Predictions of a model fitted to DFT for known or invented materials (not first-principles results):

With ML-HSE06 with spin–orbit coupling, we obtain for the Zn0.625Mg0.375S0.9375Te0.0625–Ga0.3125Al0.6875As heterointerface, (001) orientation, at the in-plane lattice constant of GaAs (remark: this method failed a lab check) a valence band offset (Zn0.625Mg0.375S0.9375Te0.0625 relative to Al0.6875Ga0.3125As) of -1.1 eV. Calculations on tetragonal KLiS (P4/nmm, no. 129) (temp. 300 K) with ML-r²SCAN yield an isotope-pure lattice thermal conductivity (LTC) of 4 W m-1 K-1. Calculations on a film of W3Pb on HfO2 with ML-r²SCAN (remark: a learned potential made the glass) yield a work of separation W_sep without relaxation of 0.5 J/m². Calculations on monoclinic RbAl5S6 (P2_1/m, no. 11) with ML-r²SCAN+rVV10 yield an isotopically pure average lattice thermal conductivity at 300 K (r2SCAN, BTE) of 1.9 W m-1 K-1. With ML-r²SCAN, we obtain for SrFeAlTiN2 (P21/m) an E_form of -1.0 eV atom⁻¹. With ML-r²SCAN, we obtain for rhombohedral Ca9Cd4Sb9 (R32, no. 155) a modulus of elasticity in shear of 22 GPa. With ML-r²SCAN, we obtain for monoclinic Hf2Zr2Pd3Au9 (C2/m, no. 12) a plasma frequency of 3.3 eV. With ML-r²SCAN, we obtain for tetragonal SrHo5In6Ir7 (I4/mmm, no. 139) a plasma frequency of 2.9 eV. Calculations on a (102) slab of tetragonal Ca2CuFeO3Se (P4/nmm, no. 129) with ML-r²SCAN yield an ionisation energy of 3.4 eV. Calculations on Pu2H2TeSe (P-3m1) with ML-r²SCAN yield an E_form of -1.3 eV atom⁻¹. With ML-r²SCAN+rVV10, we obtain for monoclinic La6PtAs2Se3 (C2/m, no. 12) a modulus of elasticity in shear of 35 GPa. Calculations on the Nb (110)/HfGeO4 (001) (scheelite structure) interface with ML-r²SCAN+rVV10 (remark: this method failed a lab check) yield a work of interfacial separation per unit area of 2.7 J/m².